Surrogate-model predictions

ML-estimated r2SCAN+rVV10 gives Rh(001) in contact with Mo-terminated Mo3Si(110) (remark: this method has passed no lab check, and failed one on pairs that react) a work of interfacial separation per unit area of 5.58 J/m^2. ML-estimated r2SCAN+rVV10 predicts that tetragonal CuAu(101) grown on orthorhombic CrB(010) has an interface separation energy of 3.31 J/m^2. ML-estimated r2SCAN+rVV10 gives cubic LaSe(100) grown on L10 NbIr(110) an interface separation energy of 2.31 J/m^2. ML-estimated r2SCAN+rVV10 gives antifluorite Li2O(111) grown on trigonal MgBr2(0001) an interface separation energy of 0.21 J/m^2.